| Compound | Method | Remark | Gate threshold voltage shift [V] |
|---|---|---|---|
| amorphous SiO2/HfO2 interface modified by an oxide layer of 75 at.% Ti and 25 at.% Sm on a cation basis | ML-r²SCAN | a learned potential made the glass; this method failed a lab check; the HfO2 is largely crystalline | -0.159 |
| amorphous SiO2/HfO2 interface modified by an oxide layer of 50 at.% Ce and 50 at.% Ta on a cation basis | ML-r²SCAN | a learned potential made the glass; this method failed a lab check; the HfO2 is largely crystalline | -0.438 |
| amorphous SiO2/HfO2 gate stack with 10.9×10¹⁴ cations/cm² in its PO_x dipole layer | ML-r²SCAN | a learned potential made the glass; this method failed a lab check; the HfO2 is largely crystalline | -0.478 |
| amorphous SiO2/HfO2 interface modified by an oxide layer of 75 at.% Ta and 25 at.% Nd on a cation basis | ML-r²SCAN | a learned potential made the glass; this method failed a lab check; the HfO2 is largely crystalline | -0.223 |
| amorphous SiO2/HfO2 with an oxide layer of 75% V and 25% Be | ML-r²SCAN | a learned potential made the glass; this method failed a lab check; the HfO2 is largely crystalline | -0.088 |
| amorphous SiO2/HfO2 with an oxide layer of 50% Ca and 50% Ce, at 3.6×10¹⁴ cations/cm² | ML-r²SCAN | a learned potential made the glass; this method failed a lab check; the HfO2 is largely crystalline | -0.632 |
| amorphous SiO2/HfO2 with an oxide layer of 50% Ba and 50% Zr | ML-r²SCAN | a learned potential made the glass; this method failed a lab check; the HfO2 is largely crystalline | -0.860 |
| amorphous SiO2–HfO2 dielectric stack whose Sc–Ta–O interlayer contains 10.9×10¹⁴ cations per square centimetre (50% Sc and 50% Ta) | ML-r²SCAN | a learned potential made the glass; this method failed a lab check; the HfO2 is largely crystalline | -0.094 |
| amorphous SiO2/HfO2 interface modified by an oxide layer of 75 at.% Li and 25 at.% Ba on a cation basis | ML-r²SCAN | a learned potential made the glass; this method failed a lab check; the HfO2 is largely crystalline | -1.066 |
| amorphous SiO2/HfO2 with an oxide layer of 75% W and 25% Zr | ML-r²SCAN | a learned potential made the glass; this method failed a lab check; the HfO2 is largely crystalline | -0.177 |
| amorphous SiO2/HfO2 with an oxide layer of Cs, at 3.6×10¹⁴ cations/cm² | ML-r²SCAN | a learned potential made the glass; this method failed a lab check; the HfO2 is largely crystalline | -2.185 |
| stack with Bi oxide between amorphous SiO2 and amorphous HfO2 | ML-r²SCAN | a learned potential made the glass; this method failed a lab check; the HfO2 is largely crystalline | -0.719 |
| amorphous SiO2–HfO2 dielectric stack whose La–Nb–O interlayer contains 10.9×10¹⁴ cations per square centimetre (50% La and 50% Nb) | ML-r²SCAN | a learned potential made the glass; this method failed a lab check; the HfO2 is largely crystalline | -0.374 |
| amorphous SiO2/HfO2 with an oxide layer of 75% Ac and 25% B | ML-r²SCAN | a learned potential made the glass; this method failed a lab check; the HfO2 is largely crystalline | -0.541 |
| amorphous SiO2/HfO2 gate stack with 10.9×10¹⁴ cations/cm² in its BO_x dipole layer | ML-r²SCAN | a learned potential made the glass; this method failed a lab check; the HfO2 is largely crystalline | -0.140 |
| amorphous SiO2/HfO2 with an oxide layer of 75% Zr and 25% Te | ML-r²SCAN | a learned potential made the glass; this method failed a lab check; the HfO2 is largely crystalline | -0.308 |
| amorphous SiO2/HfO2 with an oxide layer of Th, at 3.6×10¹⁴ cations/cm² | ML-r²SCAN | a learned potential made the glass; this method failed a lab check; the HfO2 is largely crystalline | -0.413 |
| amorphous SiO2/HfO2 interface modified by an oxide layer of 75 at.% Ca and 25 at.% Sm on a cation basis | ML-r²SCAN | a learned potential made the glass; this method failed a lab check; the HfO2 is largely crystalline | -0.793 |
| amorphous SiO2/HfO2 interface modified by an oxide layer of 75 at.% Al and 25 at.% Cs on a cation basis | ML-r²SCAN | a learned potential made the glass; this method failed a lab check; the HfO2 is largely crystalline | -0.529 |
| amorphous SiO2/HfO2 interface modified by an oxide layer of 75 at.% Ra and 25 at.% V on a cation basis | ML-r²SCAN | a learned potential made the glass; this method failed a lab check; the HfO2 is largely crystalline | -1.015 |
| amorphous SiO2/HfO2 interface modified by an oxide layer of 75 at.% B and 25 at.% Dy on a cation basis | ML-r²SCAN | a learned potential made the glass; this method failed a lab check; the HfO2 is largely crystalline | -0.230 |
| amorphous SiO2/HfO2 interface modified by an oxide layer of 50 at.% Ce and 50 at.% U on a cation basis | ML-r²SCAN | a learned potential made the glass; this method failed a lab check; the HfO2 is largely crystalline | -0.389 |
| amorphous SiO2/HfO2 interface modified by an oxide layer of 75 at.% Bi and 25 at.% Be on a cation basis | ML-r²SCAN | a learned potential made the glass; this method failed a lab check; the HfO2 is largely crystalline | -0.615 |
| amorphous SiO2/HfO2 with an oxide layer of 50% Ca and 50% Pr | ML-r²SCAN | a learned potential made the glass; this method failed a lab check; the HfO2 is largely crystalline | -0.777 |
| amorphous SiO2/HfO2 with an oxide layer of 75% Cs and 25% Mo | ML-r²SCAN | a learned potential made the glass; this method failed a lab check; the HfO2 is largely crystalline | -1.741 |
| amorphous SiO2/HfO2 interface modified by an oxide layer of 50 at.% B and 50 at.% Ge on a cation basis | ML-r²SCAN | a learned potential made the glass; this method failed a lab check; the HfO2 is largely crystalline | -0.146 |
| amorphous SiO2/HfO2 interface modified by an oxide layer of 75 at.% Eu and 25 at.% Rb on a cation basis | ML-r²SCAN | a learned potential made the glass; this method failed a lab check; the HfO2 is largely crystalline | -0.847 |
| amorphous SiO2/HfO2 interface modified by an oxide layer of 75 at.% Sn and 25 at.% Ti on a cation basis | ML-r²SCAN | a learned potential made the glass; this method failed a lab check; the HfO2 is largely crystalline | -0.071 |
| amorphous SiO2/HfO2 interface modified by an oxide layer of 50 at.% Gd and 50 at.% Sr on a cation basis | ML-r²SCAN | a learned potential made the glass; this method failed a lab check; the HfO2 is largely crystalline | -0.859 |
| amorphous SiO2/HfO2 with an oxide layer of 75% Be and 25% Na | ML-r²SCAN | a learned potential made the glass; this method failed a lab check; the HfO2 is largely crystalline | -0.413 |
| amorphous SiO2/HfO2 interface modified by an oxide layer of 75 at.% B and 25 at.% Be on a cation basis | ML-r²SCAN | a learned potential made the glass; this method failed a lab check; the HfO2 is largely crystalline | -0.054 |
| amorphous SiO2–HfO2 dielectric stack whose Ge–Zr–O interlayer contains 3.6×10¹⁴ cations per square centimetre (50% Ge and 50% Zr) | ML-r²SCAN | a learned potential made the glass; this method failed a lab check; the HfO2 is largely crystalline | -0.083 |